Approximate values from a learned model for possibly hypothetical materials.

1. amorphous 38.6Al$_2$O$_3$-48.5SiO$_2$-12.9La$_2$O$_3$ (mol%): ML-r²SCAN+rVV10 (remark: a learned potential made the glass) gravimetric density 3.53 g cm⁻³